Neural-network predictions for materials that may not exist (not simulated directly)

ML-r2SCAN+rVV10 with HSE06 band edges gives BiOBr monolayer in contact with Fe(110) (remark: this method failed a lab check) an electron barrier of -0.56 eV.